Rough figures, taken from calculations and perturbed at random.

In approximate HSE, the (+/2−) level's depth below the conduction band minimum associated with Ga on Hf's site next to N on O's site in HfZrO4 (Pc, an ordered alloy) is about 2.83 eV.
Entry for antisite As on the B sublattice adjacent to a B monovacancy (As_B–V_B) in c-boron arsenide: approximate HSE (+/0) level's depth below the conduction band minimum = about 1.3 eV.
With the approximate HSE functional, the (+/0) level's depth below the conduction band minimum for a Sc dopant on a Si site adjacent to a F interstitial defect (Sc_Si–F_i) in 4H-silicon carbide works out to 2.82 eV.
Approximate HSE puts the (2−/4−) level's depth below the conduction band minimum for a Si dopant on a La site adjacent to a La monovacancy (Si_La–V_La) in hexagonal lanthanum oxide (remark: the host may rearrange around Si_La–v_La(-4); Si_La–v_La(-4) may not be converged; Si_La–v_La can rearrange into a lower defect) at 0.8 eV.
Using approximate HSE, we find that the (2+/+) level's depth below the conduction band minimum for a N dopant on an O site adjacent to a Sr dopant on a Hf site (N_O–Sr_Hf) in ferroelectric orthorhombic hafnium oxide is about 5.1 eV.
The table lists the approximate HSE (0/2−) level's depth below the conduction band minimum for a Sc dopant on a Hf site adjacent to an Y dopant on a Hf site (Sc_Hf–Y_Hf) in HZO (Pc, atomically ordered alloy) as about 4.96 eV.
This section concerns a Mg dopant on a Si site adjacent to a Na interstitial defect (Mg_Si–Na_i) in quartz (silica) (P3221) (remark: the host may rearrange around Mg_Si–Na_i(+2); the host may rearrange around Mg_Si–Na_i(+1)), whose (2+/+) level's depth below the conduction band minimum in approximate HSE is about 7.2 eV.
